Machine-learning estimates, not calculations

ML-predicted r2SCAN+rVV10 run on beryllium telluride (110) covered by NbIr3(100) (remark: this method failed a lab check: work of separation) finished: work of separation = 2.68 J/m²